Surrogate-model predictions

* trigonal CaO₂H₂(0001)/rhombohedral B₆P(0001) junction: surrogate r2SCAN+rVV10 work of separation 0.3 J/m²
* tetragonal BaHI(001)/tetragonal FeF₂(110) junction: surrogate r2SCAN+rVV10 work of separation 0.7 J/m²
* hexagonal Hf₂S(101̄2)/cubic ZrRu(100) junction: surrogate r2SCAN+rVV10 work of separation 5 J/m²
* Fm-3m AcH2(111) on Fm-3m PbS(100): surrogate r2SCAN+rVV10 (remark: this method failed a lab check: work of separation) work of separation 1.3 J/m²
* cubic FeCo(110)/β′-NbRu(110) junction: surrogate r2SCAN+rVV10 work of separation 4.8 J/m²
* TaN(101̄1) [P6̄2m]/double perovskite Ca₃WO₆(010) junction: surrogate r2SCAN+rVV10 (remark: this method failed a lab check: work of separation) work of separation 2.2 J/m²
* hexagonal NbAu₂(112̄0)/CsCl-type PrCd(110) junction: surrogate r2SCAN+rVV10 work of separation 2.9 J/m²
* I4/mmm MoSi2(110) on P63/mmc C(0001): surrogate r2SCAN+rVV10 work of separation 0.5 J/m²
* Pnma CoB(001) on Pmc21 ScAlN2(100) [wurtzite (11-20)]: surrogate r2SCAN+rVV10 (remark: this method failed a lab check: work of separation) work of separation 2.9 J/m²
* bcc Mo(110)/monoclinic ZrSe₃(001) junction: surrogate r2SCAN+rVV10 (remark: this method failed a lab check: work of separation) work of separation 2.2 J/m²
* Fm-3m TaC(100) on C2/m Ni3Sn4(20-1): surrogate r2SCAN+rVV10 work of separation 1.7 J/m²
* fluorite-type PrH₂(111)/orthorhombic InVO₄(010) junction: surrogate r2SCAN+rVV10 (remark: this method failed a lab check: work of separation) work of separation 2 J/m²
* orthorhombic ZrPtGe(001)/rhombohedral PtTe(0001) junction: surrogate r2SCAN+rVV10 work of separation 1.5 J/m²
* cubic RhSi(110)/cubic K₂PtCl₆(110) junction: surrogate r2SCAN+rVV10 (remark: this method failed a lab check: work of separation) work of separation 0.6 J/m²
* Sr(001) on CaTiO3(100) (orthorhombic perovskite structure): surrogate r2SCAN+rVV10 (remark: this method failed a lab check: a work of adhesion's change between two substrates) work of separation 1 J/m²
* Rh(111) on NbN(001): surrogate r2SCAN+rVV10 (remark: this method has passed no lab check, and failed one on pairs that react) work of separation 3.7 J/m²
* B2 TbMg(111)/tetragonal Ir₃Si(101) junction: surrogate r2SCAN+rVV10 work of separation 4.1 J/m²
* Fd-3m MgCu2(111) on R-3c Al2O3(0001): surrogate r2SCAN+rVV10 (remark: this method failed a lab check: work of separation) work of separation 2.8 J/m²
* Pm-3m LiTl(100) on Pna21 MgSiN2(010): surrogate r2SCAN+rVV10 (remark: this method failed a lab check: work of separation) work of separation 1.2 J/m²
* fcc Al(100)/tetragonal Zr₅Te₄(110) junction: surrogate r2SCAN+rVV10 work of separation 1.1 J/m²
* Fm-3m Ni(111) on I4/mmm La2O2Te(101): surrogate r2SCAN+rVV10 (remark: this method failed a lab check: work of separation) work of separation 0.9 J/m²
* cubic ScSe(100)/zinc-blende BeTe(110) junction: surrogate r2SCAN+rVV10 (remark: this method failed a lab check: work of separation) work of separation 0.5 J/m²
* B2 HoRh(110)/rhombohedral InSe(0001) junction: surrogate r2SCAN+rVV10 (remark: this method failed a lab check: work of separation) work of separation 1.3 J/m²
* Pm-3n Nb3Ge(100) on R-3m GeSb2Te4(0001): surrogate r2SCAN+rVV10 (remark: this method failed a lab check: work of separation) work of separation 2.3 J/m²
* cubic ZrRh₃(111)/hexagonal TaSi₂(0001) junction: surrogate r2SCAN+rVV10 work of separation 5.1 J/m²
* cubic GaSb(110)/rhombohedral TlBiS₂(101̄4) junction: surrogate r2SCAN+rVV10 work of separation 0.5 J/m²
* β-TeO₃(011̄2)/ferroelectric orthorhombic ZrO₂(100) junction: surrogate r2SCAN+rVV10 work of separation 2.6 J/m²
* orthorhombic YGe₃(021)/trigonal CaZn₂As₂(0001) junction: surrogate r2SCAN+rVV10 (remark: this method failed a lab check: work of separation) work of separation 1 J/m²
* hexagonal K₃Bi(101̄1)/anti-Ruddlesden-Popper Ca₄P₂O(110) junction: surrogate r2SCAN+rVV10 work of separation 0.7 J/m²
* Pt(111) on WSi-terminated W₅Si₃(110): surrogate r2SCAN+rVV10 (remark: this method has passed no lab check, and failed one on pairs that react) work of separation 5.2 J/m²
* trigonal V₆C₅(0001)/tetragonal FeNi(001) junction: surrogate r2SCAN+rVV10 work of separation 5.4 J/m²
* rhombohedral Bi(011̄2)/rhombohedral Zr₃O(101̄1) junction: surrogate r2SCAN+rVV10 work of separation 2.3 J/m²